Properties predicted by machine learning for known or invented materials:

Compound	Functional	Remark	Result
P6₃/mmc thallium indium disulfide (0001)/F-43m silicon carbide (111)B heterointerface	ML-r2SCAN+rVV10 with HSE06 band edges	-	valence band offset Ev(TlInS₂) − Ev(SiC) 0.3 eV
R-3m GeSb2Te4(0001) on Pnma Ca2Si(001)	ML-r2SCAN+rVV10 with HSE06 band edges	-	valence band offset Ev(GeSb₂Te₄) − Ev(Ca₂Si) -0.2 eV
I4/mmm Pr2O2Te(103) on F-43m ZnSe(110)	ML-r2SCAN+rVV10 with HSE06 band edges	4f levels left out	valence band offset Ev(Pr₂O₂Te) − Ev(ZnSe) 0.7 eV
P4₁2₁2 silica (100)/Fm-3m lead telluride (100) heterointerface	ML-r2SCAN+rVV10 with HSE06 band edges	-	valence band offset Ev(SiO₂) − Ev(PbTe) -3.6 eV
Pca2₁ zirconia (100)/R3m molybdenum disulfide (0001) heterointerface, coincidence cell 2	ML-r2SCAN+rVV10 with HSE06 band edges	-	valence band offset Ev(ZrO₂) − Ev(MoS₂) -2.6 eV
C2/c lanthanum niobate (110)/P6₃/mmc Al₅C₃N (0001) heterointerface	ML-r2SCAN+rVV10 with HSE06 band edges	-	valence band offset Ev(LaNbO₄) − Ev(Al₅C₃N) -2.4 eV
P4₂/mnm zinc fluoride (110)/C222₁ Y₃TaO₇ (100) heterointerface	ML-r2SCAN+rVV10 with HSE06 band edges	-	valence band offset Ev(ZnF₂) − Ev(Y₃TaO₇) -2.5 eV
P4₂/nmc hafnium oxide (001)/R-3m Ca₂PI (10-14) heterointerface	ML-r2SCAN+rVV10 with HSE06 band edges	-	valence band offset Ev(HfO₂) − Ev(Ca₂PI) -3.8 eV
P-31m strontium metaantimonate (11-20)/Fm-3m zirconia (111) heterointerface	ML-r2SCAN+rVV10 with HSE06 band edges	-	valence band offset Ev(SrSb₂O₆) − Ev(ZrO₂) -0.9 eV
Pm-3m barium zirconate (100)/Pnma lead bromide (001) heterointerface	ML-r2SCAN+rVV10 with HSE06 band edges	-	valence band offset Ev(BaZrO₃) − Ev(PbBr₂) -0.2 eV
I-42d cadmium germanium arsenide (101)/Fm-3m rubidium hydride (110) heterointerface, coincidence cell 2	ML-r2SCAN+rVV10 with HSE06 band edges	-	valence band offset Ev(CdGeAs₂) − Ev(RbH) 1.6 eV
Pnnm ruthenium diantimonide (010)/R-3m RbHoSe₂ (0001) heterointerface	ML-r2SCAN+rVV10 with HSE06 band edges	4f levels left out	valence band offset Ev(RuSb₂) − Ev(RbHoSe₂) -0.5 eV